Estimates for ideal, clean interfaces

[ML-predicted r²SCAN+rVV10] LiTl(110) grown on yttrium diboride (10-11): work of separation = 1.8 J/m²
[ML-predicted r²SCAN+rVV10] Fd-3m Bi2Ir2O7(100) on Pm-3m YbIn(100): work of separation = 3.1 J/m²
[ML-predicted r²SCAN+rVV10] Cmcm YGe3(010) on C2/m HgCdO2(11-1) (remark: this method failed a lab check: work of separation): work of separation = 3.3 J/m²
[ML-predicted r²SCAN+rVV10] potassium hydride (100) grown on tantalum(V) nitride (001): work of separation = 1.2 J/m²